Surrogate-model predictions

We ran estimated r²SCAN+rVV10 on I4/mmm MoSi2(110) on F-43m GaSb(111)A (remark: this method failed a lab check: work of separation) and found that its work of separation is 1.6 J/m².